Estimates, from a fitted model

# ML-estimated refractive index; ML-estimated band gap E_g [eV]
Zn2MnP2H4O10 is 1.66, 5.11
Cu(NH3)2Br2 is 1.82, 2.70
CeGeNO2 is 2.13, 2.66
Se4O9 is 1.87, 4.42
scandium thiophosphate (P3221, No. 154) is 2.36, 2.55
Co1.05Mn0.009Zn0.001Se0.96H6O6 (P42/n) is 1.66, 3.59
Li2Ni2W3O12 is 2.13, 3.06
AgRbSO4 is 1.61, 4.50
ZnLuPO is 2.88, 2.01
Si2HRhO6 is 1.90, 3.14
PRbS5Ti is 2.43, 1.68
InKGe3O8 is 1.71, 4.37
RuSO4 is 2.10, 2.05
Sc(BrO3)2·2H2O is 1.69, 4.96
CrH4O4F2 is 1.71, 3.07
ScVCd2Ga4S12 is 2.41, 2.22
Gd3ScO6 is 1.98, 5.61
HfP2H8Cl6 is 1.72, 4.92
K2Ba2Se3O12 is 1.63, 4.87
Na3MoF6 is 1.37, 4.49
MgCa3Ge2O8 (P21/c, No. 14) is 1.75, 5.43
Li0.99Cr0.71Ti1.29O4 is 2.21, 2.31
Ga13Sb0.3P1.7 is 3.98, 0.97
CsGdO8Si3 is 1.62, 6.47